# Neural-network predictions for known or invented materials (not calculations)

CaCu2GeSeS3 in P1, (1-11) surface, from the bulk band edges by ML-r²SCAN+rVV10 → electron affinity 3.82 eV